Neural-network predictions for possibly hypothetical materials (not calculations).

According to ML-HSE06, As-site Ge (GeAs) in cubic Ca3AsCl3 (space group Pm-3m, No. 221) (remark: further charges may be stable) has a (+/0) donor level above the valence band of 0.40 eV.
According to ML-r2SCAN0, monoclinic ScYO4 (space group P21/m, No. 11) (remark: without LO-TO splitting) has a highest optical phonon frequency at Γ of 971 1/cm.